Approximate values from a learned model for known or invented materials:

formula  space group  theory  surface energy [J/m²]
NaAl(110) slab  Pm$\bar{3}$m  ML-r2SCAN  0.39
Hf$_{2}$MgCr$_{3}$Se$_{7}$(10$\bar{1}$1) slab  P$\bar{3}$  ML-r2SCAN  0.49
La$_{3}$O$_{7}$(100) slab  C2  ML-r2SCAN  0.63
Rh$_{3}$In(10$\bar{3}$) slab  C2  ML-r2SCAN  1.71